# Approximate values from a learned model for real and hypothetical materials (not calculations)

ML-r²SCAN+rVV10 predicts that BeAlPTe in R3m has a conduction-band effective mass of 0.38 m_e.

ML-r²SCAN+rVV10 gives CsCdAs in P4/nmm a conduction-band effective mass of 0.199 m_e.

ML-r²SCAN, without spin-orbit coupling, over all directions gives Al2TiO5 in Pnnm a conduction-band effective mass of 3.5 m_e.

ML-r²SCAN+rVV10 predicts that CsAs2Te4 in P-1 has a conduction-band effective mass of 0.43 m_e.

ML-r²SCAN+U gives LiBa4U3O12 in Im-3m a conduction-band effective mass of 5.6 m_e.

ML-r2SCAN gives MgTeO4 in Cmcm a conduction-band effective mass of 0.44 m_e.

ML-r²SCAN+rVV10 gives CsAgSrCl4 in P2_1/m a conduction-band effective mass of 0.48 m_e.

ML-r²SCAN+U predicts that VCo3As2O12 in P-1 has a conduction-band effective mass of 11.0 m_e.

ML-r²SCAN+U+rVV10 gives K3Na3VF8 in P1 a conduction-band effective mass of 0.57 m_e.

ML-r²SCAN+rVV10 predicts that F26H30N4O9 in C2 has a conduction-band effective mass of 14.5 m_e.

ML-r²SCAN+U predicts that Gd3Ti2SiSb3O18 in P-1 has a conduction-band effective mass of 4.9 m_e.

ML-r²SCAN+U gives Ni3(AsO4)2 in P21/c a conduction-band effective mass of 0.42 m_e.

ML-r²SCAN+rVV10 predicts that Ca7H6FNO in P2_1/c has a conduction-band effective mass of 1.12 m_e.

ML-r²SCAN+U predicts that Ta6Cu10Ni3SnO25 in C2 has a conduction-band effective mass of 1.67 m_e.

ML-r2SCAN predicts that CaAcAsH2 in Cmcm has a conduction-band effective mass of 0.35 m_e.

ML-r2SCAN gives Zr2SnSb4Mo2O20 in P-3m1 a conduction-band effective mass of 1.49 m_e.

ML-r2SCAN gives MgAmSc2O8 in I-4m2 a conduction-band effective mass of 9.2 m_e.

ML-r2SCAN predicts that BaMg2V2O8 in I4_1cd has a conduction-band effective mass of 9.6 m_e.

ML-r2SCAN predicts that ZnGeAs2O6 in P2_1/c has a conduction-band effective mass of 1.30 m_e.

ML-r²SCAN+rVV10 gives NaAgSnTe2 in I-4 a conduction-band effective mass of 0.35 m_e.

ML-r²SCAN+rVV10 predicts that RbSnSbSe5 in P21/c has a conduction-band effective mass of 0.55 m_e.

ML-r2SCAN predicts that Pu2TaAl2Ir2O12 in P3 has a conduction-band effective mass of 25.6 m_e.

ML-r²SCAN+U gives TlY(CO3)2 in C2/c a conduction-band effective mass of 1.51 m_e.

ML-r²SCAN+rVV10 predicts that Ca2Sb4AuF26 in Pnma has a conduction-band effective mass of 20.4 m_e.